Values estimated by a neural network for possibly hypothetical materials (not first-principles results).

[ML-r2SCAN] Pt alloyed with Mg (T = 600 K): grain-boundary segregation free energy ΔG_seg = 0.03 eV
[ML-r2SCAN] amorphous SiO2/HfO2 with an oxide layer of 50% Ho and 50% Mg (remark: a learned potential made the glass; this method failed a lab check; the HfO2 is largely crystalline): ΔVT = -0.343 V